Surrogate-model predictions for possibly hypothetical materials (not calculations).

Crystal; Symmetry; System; Method; Energy cost of swapping two nearby atoms [eV]
Cd2SSe; R3m; S_Se + Se_S antisite pair, charge: 0; ML-r²SCAN; -0.03